GaAs(100) [F4̄3m] covered by ScNiSb(100) [F4̄3m] by ML-r²SCAN+rVV10 (remark: this method failed a lab check) → work of separation 2.07 J/m²